Neural-network predictions for possibly hypothetical materials (not simulated directly):

Task: estimate the ML-r²SCAN result for a (201)-oriented surface of monoclinic Mg3Tl2Cr10As6Se28 [C2/m, #12].
Answer: E_vac − E_VBM 5.16 eV

Task: estimate the ML-r²SCAN result for a (010)-oriented surface of orthorhombic ScCrSiO5 [Pnma, #62].
Answer: E_vac − E_VBM 6.19 eV

Task: estimate the ML-r²SCAN result for a (130)-oriented surface of orthorhombic calcium indate [Cmcm, #63].
Answer: E_vac − E_VBM 5.13 eV

Task: estimate the ML-r²SCAN result for a (21-2)-oriented surface of triclinic Li4ZnH2PtO5 [P-1, #2].
Answer: E_vac − E_VBM 4.28 eV

Task: estimate the ML-r2SCAN+U result for a (102)-oriented surface of monoclinic CoFe(PO4)2 [P21/m, #11].
Answer: E_vac − E_VBM 7.93 eV

Task: estimate the ML-r²SCAN result for the (100) surface of NaSrBiMoO6 [Pna21].
Answer: E_vac − E_VBM 6.54 eV

Task: estimate the ML-r²SCAN result for a (011)-oriented surface of orthorhombic TaNbO5 [Pnma, #62].
Answer: E_vac − E_VBM 8.10 eV

Task: estimate the ML-r2SCAN+rVV10 result for a (112)-oriented surface of tetragonal CaSnTe2 [I41/amd, #141].
Answer: E_vac − E_VBM 4.40 eV

Task: estimate the ML-r2SCAN+rVV10 result for a (101)-oriented surface of orthorhombic SrVO3F [Pnma, #62].
Answer: E_vac − E_VBM 6.72 eV

Task: estimate the ML-r²SCAN result for a (100)-oriented surface of tetragonal Ta4Al3FeO16 [I41md, #109].
Answer: E_vac − E_VBM 7.36 eV

Task: estimate the ML-r2SCAN+D4 result for the (010) surface of Mg2Zn4As3N9 [Imm2].
Answer: E_vac − E_VBM 5.10 eV

Task: estimate the ML-r2SCAN+U result for the (100) surface of Sr2ZnFe4O10 [P-1].
Answer: E_vac − E_VBM 4.58 eV

Q: What does ML-r2SCAN+U give for a (010)-oriented surface of monoclinic V2SiO4 [C2/m, #12]?
A: The E_vac − E_VBM is 3.48 eV.

Task: estimate the ML-r²SCAN result for a (111)-oriented surface of monoclinic Be9Cd9Sb4Te6Se6 [C2/c, #15].
Answer: E_vac − E_VBM 5.26 eV

Q: What does ML-r2SCAN+U give for the (110) surface of MgNiSn2O6 [P21/c]?
A: The E_vac − E_VBM is 6.47 eV.

Task: estimate the ML-r²SCAN result for a (001)-oriented surface of tetragonal rubidium calcium tantalate [P4/mmm, #123].
Answer: E_vac − E_VBM 4.86 eV

Q: What does ML-r²SCAN give for a (100)-oriented surface of cubic KAcTe2 [Fd-3m, #227]?
A: The E_vac − E_VBM is 4.80 eV.

Q: What does ML-r2SCAN+rVV10 give for a (20-1)-oriented surface of monoclinic KHfSe2F [P21/m, #11]?
A: The E_vac − E_VBM is 5.17 eV.

Q: What does ML-r²SCAN give for a (111)-oriented surface of cubic distrontium germanide [Fm-3m, #225]?
A: The E_vac − E_VBM is 2.44 eV.

Q: What does ML-r²SCAN give for a (11-20)-oriented surface of trigonal Sr3Mg2ZnO6 [P3m1, #156]?
A: The E_vac − E_VBM is 3.79 eV.

Q: What does ML-r²SCAN give for a (012)-oriented surface of orthorhombic CdSiAsP [I212121, #24]?
A: The E_vac − E_VBM is 5.45 eV.

Task: estimate the ML-r²SCAN result for a (10-11)-oriented surface of trigonal Dy5Cr(BO3)6 [P-3, #147] (remark: 4f levels left out).
Answer: E_vac − E_VBM 5.62 eV

Task: estimate the ML-r²SCAN result for the (11-23) surface of NaCa3RuO6 [R-3c].
Answer: E_vac − E_VBM 3.99 eV

Q: What does ML-r2SCAN+rVV10 give for the (0001) surface of MgSiF6 [R-3]?
A: The E_vac − E_VBM is 9.98 eV.

Q: What does ML-r2SCAN+rVV10 give for a (100)-oriented surface of monoclinic CsSbBr4 [C2/c, #15]?
A: The E_vac − E_VBM is 6.36 eV.

Task: estimate the ML-r²SCAN result for a (40-1)-oriented surface of monoclinic CsInSb4 [C2, #5].
Answer: E_vac − E_VBM 3.97 eV

Task: estimate the ML-r²SCAN result for a (112)-oriented surface of tetragonal thallium indium ditelluride [I4/mcm, #140].
Answer: E_vac − E_VBM 5.15 eV

Q: What does ML-r2SCAN+U give for the (10-2) surface of CuNi4O5 [C2/m]?
A: The E_vac − E_VBM is 4.80 eV.

Task: estimate the ML-r²SCAN result for a (10-11)-oriented surface of trigonal SrNi2F6 [P-31m, #162].
Answer: E_vac − E_VBM 6.58 eV

Q: What does ML-r²SCAN give for a (010)-oriented surface of orthorhombic barium magnesium fluoride [Cmc21, #36]?
A: The E_vac − E_VBM is 8.60 eV.

Task: estimate the ML-r²SCAN result for a (001)-oriented surface of tetragonal Rb2BaNb2O7 [I4/mmm, #139].
Answer: E_vac − E_VBM 3.72 eV

Task: estimate the ML-r²SCAN result for a (110)-oriented surface of chalcopyrite magnesium germanium arsenide.
Answer: E_vac − E_VBM 5.40 eV